Rough figures, taken from calculations and perturbed at random

[approximate HSE06] monoclinic HfO2 (space group P21/c), complex of interstitial O and interstitial O (remark: O_i–O_i(0) is lower with its parts further apart): thermodynamic +1/0 level above the valence band = 0.91 eV
[approximate HSE06] zinc-blende GaAs (space group F-43m), S occupying one As site directly beside the Sn-on-Ga substitution: transition level above valence band (+2/0) = 0.93 eV
[approximate HSE06] Ge-I, complex of a N_Ge substitution and an O atom at an interstitial site: transition level above valence band (0/-1) = 0.59 eV
[approximate HSE06] rhombohedral LaAlO3, Ca on La's site next to Si on Al's site: transition level for +1/0 relative to the VBM = -0.29 eV